Estimated by a model fitted to DFT

At the ML-estimated r2SCAN+rVV10 level, the monoclinic TiO (201)/fluorite-type PtIn2 (111) interface shows a work of separation of 1.9 J/m².

At the ML-estimated r2SCAN+rVV10 level, P21/m Ta2Se3(10-1) on Fm-3m KBr(100) (remark: this method failed a lab check: work of separation) shows a work of separation of 0.3 J/m².